Task: estimate the ML-r²SCAN result for Al5RhY in P4/mmm.
Answer: rigidity modulus 75 GPa

Q: What does ML-r2SCAN+rVV10 with HSE06 band edges give for P-6m2 WC(10-10) on Fm-3m Na2S(110), fit 2 (remark: this method failed a lab check)?
A: The n-type SBH is 0.93 eV.

Task: estimate the ML-r2SCAN+rVV10 result for Al2Cl8Eu in P2/c (remark: without LO-TO splitting).
Answer: ω_max(Γ) 543 1/cm

Task: estimate the ML-HSE06+SOC result for In0.5Al0.0625Ga0.4375As/In0.25Ga0.75As on InP(001) (remark: this method failed a lab check).
Answer: conduction band lineup (In0.25Ga0.75As measured from In0.5Al0.0625Ga0.4375As) -0.01 eV

Q: What does ML-r2SCAN+rVV10 give for BiCl6ErLi in P-31c (remark: without LO-TO splitting)?
A: The ω_max(Γ) is 307 1/cm.

Q: What does ML-HSE give for BaS4Sb2 in Pnma?
A: The predicted energy gap is 1.92 eV.

Task: estimate the ML-r2SCAN+rVV10 result for BaS4Sc2 in Fd-3m.
Answer: hole effective mass 1.10 m0

Task: estimate the ML-r²SCAN result for CaNiSe3Y in Cmcm.
Answer: predicted energy gap 0.09 eV

Task: estimate the ML-HSE06 on a learned potential's paths result for Ag diffusion via vacancies in Ag2Ba2NiO2S2 in I4/mmm (ion charge: 1, path: the easiest).
Answer: migration barrier 0.14 eV

Task: estimate the ML-HSE result for MgBeZn6Se4S4 in P-1.
Answer: predicted energy gap 3.14 eV

Task: estimate the ML-r²SCAN result for CrIn3Se8Zn2 in R-3m (remark: without LO-TO splitting).
Answer: ω_max(Γ) 252 1/cm

Task: estimate the ML-r²SCAN result for S5Sn4Te3 in R3m.
Answer: rigidity modulus 16.3 GPa

Q: What does ML-r²SCAN give for a dilute La solute in Ti in P63/mmc?
A: The heat of solution with respect to the pure elemental solute is 1.86 eV.

Task: estimate the ML-r²SCAN result for non-crystalline Si–Al–Mg–O (15.9 at.% Si, 13.2 at.% Al, 9.7 at.% Mg and 61.2 at.% O) (remark: a learned potential made the glass).
Answer: ΔE_form -2.99 eV/atom

Task: estimate the ML-r2SCAN+rVV10 with HSE06 band edges result for R3m Sb2TeSe2(0001)/R-3m RbTmS2(10-14) (remark: 4f levels left out).
Answer: valence band lineup (Sb2TeSe2 measured from RbTmS2) 0.31 eV

Q: What does ML-r2SCAN+rVV10 with HSE06 band edges give for the point defect P(S) in BS2 in P21/c (remark: further charges may be stable)?
A: The transition level ε(0/-) measured from the VBM is 2.10 eV.

Q: What does ML-r²SCAN give for Au2GeSiSr2 in Ibam?
A: The incompressibility is 61 GPa.

Task: estimate the ML-r2SCAN+rVV10 with HSE06 band edges result for Ccce AuSn4(010)/Aem2 Bi2TeO5(100) (remark: this method failed a lab check).
Answer: n-type SBH 0.55 eV

Task: estimate the ML-r2SCAN+rVV10 result for K3Mn3Hg8Au3 in C2/m.
Answer: rigidity modulus 12.0 GPa

Q: What does ML-r2SCANh give for Ge3O24SiTi8 in Fm-3m?
A: The predicted energy gap is 3.22 eV.

Q: What does ML-r2SCAN with HSE06 band edges give for the interface between MgAg and ZnO(0001) (remark: this method failed a lab check)?
A: The n-type SBH is -0.35 eV.

Q: What does ML-r²SCAN give for BiP2S3Y6(100) surface in C2/m?
A: The surface energy σ is 0.64 J m⁻².

Task: estimate the ML-r2SCAN+rVV10 result for C4H4BaS6 in P21/c.
Answer: hole effective mass 3.4 m0

Q: What does an ML model of a dielectric-dependent hybrid+SOC give for the Ba0.5Sr0.5Sn0.5Ti0.5O3–PbZr0.75Sn0.25O3 heterointerface, pseudomorphic on BiScO3(001) (remark: this method failed a lab check)?
A: The conduction band lineup (PbZr0.75Sn0.25O3 measured from Ba0.5Sr0.5Sn0.5Ti0.5O3) is -0.67 eV.

Task: estimate the ML-r²SCAN result for Nb in the Al matrix (T = 550 K).
Answer: grain boundary segregation free energy -0.38 eV

Task: estimate the ML-DFT-LDA result for the point defect V(N) (q = 0) in Hf2N3Ta2Zn in P63/mmc (nitrogen chemical potential at its upper limit).
Answer: E_f 3.10 eV

Q: What does ML-r²SCAN give for AlCdCuSe3(010) surface in Cm (from the bulk band edges)?
A: The IP is 4.97 eV.

Q: What does ML-r2SCAN+rVV10 with HSE06 band edges give for the point defect Sb(Se) in AgInMg2Se4 in Cm (growth conditions giving the lowest defect formation energy) (remark: further charges may be stable)?
A: The energy of defect formation with the Fermi level at the gap centre is 1.79 eV.

Q: What does ML-r2SCAN with HSE06's shift give for non-crystalline P–Ta–O (14.9 at.% P, 13.7 at.% Ta and 71.4 at.% O) (remark: a learned potential made the glass; this method failed a lab check)?
A: The predicted E_g (Tauc) is 4.79 eV.

Q: What does ML-r²SCAN give for Fe5GePt2Sm in I41/amd?
A: The incompressibility is 147 GPa.

Q: What does ML-GW (G0W0@r2SCAN) give for Mg3WN4 in P63mc?
A: The predicted energy gap is 5.39 eV.

Q: What does ML-r²SCAN give for O4Se6Si5 in C2221?
A: The electron effective mass is 0.68 m0.